These notes report only estimates from a machine-learned model of what the named methods would give, not calculations or measurements. Some random noise has been added.

Note that the ML-predicted r2SCAN impurity-modified work of separation for Ir(111) bonded to wurtzite-type GaN(10-10) with 4.1 atoms/nm² of Cr in between (remark: not checked against measurements) is about 2.4 J/m².
In the ML-predicted r2SCAN+rVV10 description of the Os(0001)/Ni2Si(210) (Co2Si structure) junction incorporating 10.5 atoms/nm² of H (remark: this method has passed no lab check, and failed one on pairs that react), the relaxed work of adhesion is 2.9 J/m².
The overall cluster binding energy (all species neutral, positive when more stable than the fully separated parts) for a dopant-vacancy complex of composition Se2SV in Ge, according to ML-predicted HSE06, is about 6.5 eV.
With the ML-predicted HSE06 functional, the complex binding energy (sum of the two neutral formation energies minus that of the neutral pair) for a defect pair in HfO2 (Pca21) with Hf at an interstitial site next to the C-on-O substitution works out to 5.2 eV.
Applied to a monovacancy with two As and one Ge substituted in its first shell in silicon, ML-predicted HSE06 gives the cluster binding energy (isolated neutral vacancy and dopants minus the neutral cluster) as 3.69 eV.
ML-predicted HSE06 predicts the interstitial detachment energy (cost of moving the added interstitial far from the cluster, all species neutral) for a vacancy with four S on neighbouring lattice sites in silicon after capturing one Zn atom in an interstitial position to be 0.8 eV.
The table lists the ML-predicted r2SCAN relaxed work of separation (impurity left on the energetically preferred surface) for Bi(0001) in contact with FeB-type TiSi(210) across an interface containing 8.9e14 S atoms per square centimetre (remark: not checked against measurements) as 0.21 J/m2.
Going by ML-predicted r2SCAN+rVV10, the interfacial work of separation (both surfaces relaxed, impurity retained by the one that binds it more strongly) for TiN(001) on TiO2(100) (rutile structure) with H at 0.55 monolayer coverage between them (remark: this method failed a lab check: a work of adhesion's change between two substrates) should be about 0.5 J/m².
Modelling the Sc_i defect at the boundary between Si(111) and a film of WC (remark: an idealized interface) with ML-predicted r2SCAN, one finds that the segregation energy per dopant atom is -1.6 eV.
Evaluating the segregation energy (energy change on moving the dopant from inside the semiconductor to its most stable interface site) for B occupying one Ge site at the boundary between Ge(110) and a film of ErSi (remark: an idealized interface) with ML-predicted r2SCAN gives about -0.6 eV.
